Estimated by a model fitted to DFT

estimated r²SCAN+rVV10 run on YNbO4 (22-1)/CaF2 (111) interface finished: work per unit area to separate the interface into two free surfaces = 1.18 J m-2
estimated r²SCAN+rVV10 run on TaNi3 (010)/TaMoN (001) interface finished: work per unit area to separate the interface into two free surfaces = 3.64 J m-2
estimated r²SCAN+rVV10 run on polar orthorhombic ZrO2 (100)/BaGeF6 (10-10) interface finished: work per unit area to separate the interface into two free surfaces = 0.68 J m-2
estimated r²SCAN+rVV10 run on TiSe2 (0001)/Pb3O4 (110) interface (remark: this method failed a lab check: work of separation) finished: work per unit area to separate the interface into two free surfaces = 0.33 J m-2